Estimated by a model fitted to DFT

ML-predicted r²SCAN+rVV10 gives NbSe2 (0001) on top of Ca2Ge (001) (remark: this method failed a lab check: work of separation) an interfacial work of separation of 1.34 J m-2.
ML-predicted r²SCAN+rVV10 predicts that ScB2 (10-11) on top of Li3Sb (100) (remark: this method failed a lab check: work of separation) has an interfacial work of separation of 1.82 J m-2.
ML-predicted r²SCAN+rVV10 predicts that Ba2ZrS4 (101) on top of rhombohedral Al2O3 (11-23) has an interfacial work of separation of 1.42 J m-2.
ML-predicted r²SCAN+rVV10 gives Fm-3m ScSe(100) on Fm-3m NdSe(100) an interfacial work of separation of 0.68 J m-2.